| formula | functional | interface dipole (ID) [eV] |
|---|---|---|
| NaBr(110)/ZnSiAs₂(110) stack, lattice match 2 | ML-r2SCAN+rVV10 | -1.42 |
| Sb₂Se₃(100)/Ag₂SiS₃(001) stack | ML-r2SCAN+rVV10 | -0.57 |